Calculated results with some random noise added

- 4H-SiC (P63mc), Sc_Si-Si_C complex: approximate HSE06 (remark: Sc_Si–Si_C(+4) may not be converged) binding energy (Fermi level at the valence band's top) 3.39 eV
- InGaZnO4 (P2/m), Li on Zn's site next to interstitial F, an ordered alloy: approximate HSE06 (remark: Li_Zn–F_i(0) can rearrange into a lower defect; Li_Zn–F_i can rearrange into a lower defect; F_i can rearrange into a lower defect) fixed-charge binding energy for Li_Zn(0) + F_i(0) → Li_Zn–F_i(0) 0.28 eV
- HfO2 (Pca21), first-neighbour pair formed by a single Al atom replacing Hf and one Y atom in place of a host Hf atom: approximate HSE06 (remark: the host may rearrange around Al_Hf–Y_Hf(+2); the host may rearrange around Al_Hf(+1); the host may rearrange around Y_Hf(+1)) defect-pair binding energy for Al_Hf(+1) + Y_Hf(+1) → Al_Hf–Y_Hf(+2) 1.36 eV
- baddeleyite (ZrO2), N-on-O substitution as a nearest neighbour of the Ta-on-Zr substitution: approximate HSE06 (remark: N_O–Ta_Zr(+6) may not be converged) binding energy (attraction positive) for N_O(+5) + Ta_Zr(+1) → N_O–Ta_Zr(+6) -1.15 eV
- α-quartz SiO2, Mg_Si-N_O complex: approximate HSE06 (remark: Mg_Si–N_O can rearrange into a lower defect) energy gain upon Mg_Si(-2) + N_O(0) → Mg_Si–N_O(-2) -0.55 eV
- HfZrO4 (Pc), nitrogen in place of one oxygen atom beside an Al_Hf substitution, an ordered alloy: approximate HSE06 binding energy for E_F pinned at the conduction band's bottom 0.12 eV
- zinc-blende GaAs, Si_As substitution paired with a Si_As substitution: approximate HSE06 energy gain upon Si_As(-1) + Si_As(-1) + h⁺ → Si_As–Si_As(-1) -0.04 eV
- cubic diamond (C), first-neighbour pair formed by one C atom in an interstitial position and N occupying one C site: approximate HSE06 binding energy with the Fermi level at the conduction band's bottom 5.26 eV
- θ-Al2O3, Ga_Al-Mg_Al complex: approximate HSE06 binding energy of the complex formed via Ga_Al(0) + Mg_Al(0) → Ga_Al–Mg_Al(0) -0.32 eV
- wurtzite GaN, cadmium atom occupying a gallium site paired with interstitial beryllium: approximate HSE06 neutral binding energy 3.67 eV
- silicon, empty Si lattice site as a nearest neighbour of In occupying one Si site: approximate HSE06 binding energy with the Fermi level at the valence band's top 2.21 eV
- β-Ga2O3, Cl_O-In_Ga pair: approximate HSE06 fixed-charge binding energy for Cl_O(+1) + In_Ga(0) → Cl_O–In_Ga(+1) -0.02 eV